Estimates from a network trained on simulations (not calculations)

Crystal  Symmetry  Functional  Hole mass [m_e]
LaSc$_{2}$Mn$_{6}$O$_{16}$  P3m1, No. 156  ML-r2SCAN+U  7
C$_{13}$H$_{24}$As$_{2}$O  P2/c, No. 13  ML-r2SCAN+rVV10  7
BeZrI$_{6}$  Cm, No. 8  ML-r2SCAN+rVV10  1.5
Sc2Al2Ag2TeS12  C2  ML-r2SCAN+rVV10  1.5
BaSb2Se2S2  Cccm  ML-r2SCAN+rVV10  0.5
protactinium oxytribromide  C2/m, No. 12  ML-r2SCAN+rVV10  2.1
BaSiWO$_{6}$  P312, No. 149  ML-DFT-r2SCAN  2.1
C$_{14}$H$_{14}$Sn  C2, No. 5  ML-r2SCAN+rVV10  7
Cd$_{2}$YNbO$_{6}$  P3m1, No. 156  ML-DFT-r2SCAN  3.0
YCuS$_{2}$  R3m, No. 160  ML-r2SCAN+rVV10  0.9
Zn$_{3}$TeP$_{3}$F  C222, No. 21  ML-DFT-r2SCAN  0.5
La2Te3  Pnma  ML-DFT-r2SCAN  0.6
Sr$_{4}$Ca$_{3}$Lu$_{2}$ZrTe$_{6}$S$_{6}$  Cc, No. 9  ML-r2SCAN+rVV10  0.6
Ba4CaMgH12  P-1  ML-r2SCAN+rVV10  1.5
NaInWF$_{6}$  P$\bar{3}$1c, No. 163  ML-r2SCAN+U  2.6
SnGeF$_{6}$  Fm$\bar{3}$m, No. 225  ML-DFT-r2SCAN  1.1
In$_{2}$P$_{4}$Rh$_{2}$PbS$_{17}$  P222, No. 16  ML-r2SCAN+rVV10  2.9
Cu(BiF4)F  P4/n  ML-DFT-r2SCAN  7
C$_{15}$H$_{16}$O$_{2}$S$_{2}$  P$\bar{1}$, No. 2  ML-r2SCAN+rVV10  8
SrCl2  Pnma  ML-DFT-r2SCAN  2.5
SnMoO$_{5}$  C2/c, No. 15  ML-r2SCAN+rVV10  2.7
K4Au2SbAs  Amm2  ML-r2SCAN+rVV10  1.8
O$_{13}$H$_{18}$N$_{8}$  P$\bar{1}$, No. 2  ML-r2SCAN+rVV10  17
Tl$_{2}$Nb$_{3}$Br$_{9}$  C2/m, No. 12  ML-r2SCAN+rVV10  4